Estimated by a model fitted to DFT

* TiO2, Co atom at an interstitial site, q = +1, anatase: ML-estimated r2SCAN energy barrier for diffusion (excluding formation) 0.83 eV
* Al2O3 (C2/m), interstitial Fe atom in charge state 0, θ-phase: ML-estimated r2SCAN migration barrier 0.28 eV
* wurtzite GaN (P63mc), complex of substitutional Zr on the Ga site and substitutional Li on the Ga site at nearest-neighbour separation: ML-estimated HSE06 neutral-state association energy 3.34 eV
* Hf0.5Zr0.5O2 in hafnia's polar orthorhombic form, with Hf and Zr in alternate (001) planes, Y_Zr-Cr_i complex: surrogate HSE06 (remark: shallow levels aren't counted) CBM-referenced depth of ε(0/-1) 1.64 eV
* monoclinic ZrO2, N_i defect and Nb substituting for Zr side by side: ML-HSE06 (remark: shallow levels aren't counted) ε(+3/+2) above the valence band maximum 1.75 eV
* β-Ga2O3, Na occupying one Ga site next to a single Al atom replacing Ga: estimated HSE06 binding energy of the pair in charge state 0 0.1 eV
* cuprite Cu2O, Ge on Cu's site next to La on Cu's site: ML-predicted HSE06 binding energy (positive if they attract) (Ge_Cu(+1) + La_Cu(+2) → Ge_Cu–La_Cu(+3)) -0.78 eV
* CaF2, diffusing Pt interstitials [0], fluorite-type: estimated r2SCAN migration barrier 0.97 eV
* crystalline InGaZnO4, with Ga and Zn ordered in rows, Y substituting for In directly beside a single Ca atom replacing Zn: ML-estimated HSE06 (remark: shallow levels aren't counted) +1/0 level, VBM-referenced 0.11 eV
* hafnon, HfSiO4, vacancy-mediated Te_O (V_O partner) carrying total charge 0: ML-HSE06 migration enthalpy 4.33 eV
* wurtzite AlN (P63mc), complex of a C_N substitution and interstitial Li: surrogate HSE06 fixed-charge binding energy for C_N(0) + Li_i(+1) → C_N–Li_i(+1) 0.38 eV
* zinc-blende GaP, interstitially diffusing Zr carrying total charge 0: surrogate r2SCAN energy barrier for diffusion (excluding formation) 1.55 eV
* Si2N2O (Cmc21), N substituting for O beside Li at a Si site: estimated HSE06 energy gain upon Li_Si(-3) + N_O(-1) → Li_Si–N_O(-4) -2.15 eV
* zinc-blende ZnTe, Se in place of one Te atom next to a Fe atom at an interstitial site: ML-HSE06 binding energy with the Fermi level at the conduction band's bottom 0.18 eV
* monoclinic HfO2, complex of C at an O site and Cu in place of one Hf atom: surrogate HSE06 fixed-charge binding energy (q = +3) 4.67 eV
* rutile GeO2, Se substituting O and migrating via a O vacancy in the +2 charge state: ML-HSE06 energy barrier for diffusion (excluding formation) 3.03 eV
* 2H-MoS2, Sr on the Mo site paired with a Mn interstitial: estimated HSE06 (remark: shallow levels aren't counted) energy of the +1/0 transition above the valence band top 0.18 eV
* alpha-Ge, zinc atom occupying a germanium site beside nitrogen in place of one germanium atom: ML-estimated HSE06 binding energy when E_F lies at the valence band's top 1.41 eV
* 3C-SiC, Be_Si-Cu_i pair: surrogate HSE06 (remark: shallow levels aren't counted) ε(0/-1) above the valence band maximum 0.63 eV
* rutile SnO2, N_O substitutional defect and substitutional Te on the O site side by side: estimated HSE06 binding energy of the complex formed via N_O(+3) + Te_O(+2) → N_O–Te_O(+5) 1 eV
* Y2O3 (Ia-3), B migration by the interstitial mechanism, bixbyite, charge +3: ML-predicted HSE06 migration energy 1.8 eV
* YF3, N on F moving with a neighbouring V_F carrying total charge -3, orthorhombic: estimated r2SCAN migration barrier 1.91 eV
* bixbyite In2O3 (Ia-3), Ge on In's site next to Te on O's site: surrogate HSE06 binding energy (positive if they attract) (Fermi level at the conduction band's bottom) 0.61 eV
* La2O3 (P-3m1), interstitial Ag atom in charge state 0, hexagonal: surrogate HSE06 migration barrier 0.69 eV